Estimates for ideal, clean interfaces

surrogate r2SCAN+rVV10 gives the ScSb(100) [Fm3̄m]/ZrS(001) [P4/nmm] interface a work of separation of 0.45 J m⁻².
surrogate r2SCAN+rVV10 predicts that Pm-3m PrCd(110) on Fm-3m Cu(100) has a work of separation of 2.57 J m⁻².
surrogate r2SCAN+rVV10 gives the CrB(010) [Cmcm]/Ag₂SiS₃(001) [P2₁/c] interface (remark: this method failed a lab check: work of separation) a work of separation of 2.07 J m⁻².
surrogate r2SCAN+rVV10 gives LaScO₃(010) covered by Y(0001) (remark: this method failed a lab check: a work of adhesion's change between two substrates) a work of separation of 2.31 J m⁻².
surrogate r2SCAN+rVV10 predicts that the ZrC(100) [Fm3̄m]/NaInSe₂(112̄0) [R3̄m] interface (remark: this method failed a lab check: work of separation) has a work of separation of 0.7 J m⁻².
surrogate r2SCAN+rVV10 gives the BaSnO₃(100) [Pm3̄m]/InI(111) [Cmcm] interface a work of separation of 0.83 J m⁻².
surrogate r2SCAN+rVV10 predicts that Fd-3m LaRu2(100) on Pm-3m Ti3AlN(110) has a work of separation of 4.3 J m⁻².
surrogate r2SCAN+rVV10 gives Pm-3m LaCd(100) on C2/m Ni3Sn4(001) a work of separation of 2.44 J m⁻².
surrogate r2SCAN+rVV10 gives I4/mmm MoSi2(110) on P63/mmc Co(0001) a work of separation of 4.24 J m⁻².
surrogate r2SCAN+rVV10 predicts that the Ti₂AlN(0001) [P6₃/mmc]/Mo₃Ge(110) [Pm3̄n] interface has a work of separation of 4.71 J m⁻².
surrogate r2SCAN+rVV10 gives the ZrW₂(111) [Fd3̄m]/La₁₀Si₈O₃(101̄0) [P6/mmm] interface a work of separation of 3.42 J m⁻².
surrogate r2SCAN+rVV10 gives the Au(110) [Fm3̄m]/Bi₂Al₄O₉(100) [Pbam] interface (remark: this method failed a lab check: work of separation) a work of separation of 0.73 J m⁻².
surrogate r2SCAN+rVV10 gives the Hf₂Si(101) [I4/mcm]/AgAlTe₂(101) [I4̄2d] interface (remark: this method failed a lab check: work of separation) a work of separation of 1.78 J m⁻².
surrogate r2SCAN+rVV10 gives the Ir(100) [Fm3̄m]/KH(110) [Fm3̄m] interface (remark: this method failed a lab check: work of separation) a work of separation of 1.81 J m⁻².
surrogate r2SCAN+rVV10 gives Fd-3m YNi2(100) on Pm-3m FeNi3(110) a work of separation of 3.82 J m⁻².
surrogate r2SCAN+rVV10 predicts that the BaAgSb(112̄0) [P6₃/mmc]/AlF₃(0001) [R3̄c] interface has a work of separation of 0.85 J m⁻².